ML-r2SCAN+rVV10 gives bcc W(111)/cubic ScAl3(100) a contact potential difference Φ(W) − Φ(ScAl3) of -0.06 eV.